# Predictions of a model fitted to DFT for real and hypothetical materials (not simulated directly)

HgGaAlS₄ (I4̄, tetragonal) was studied in ML-HSE06+D3, where its estimated band gap E_g equals 3.05 eV.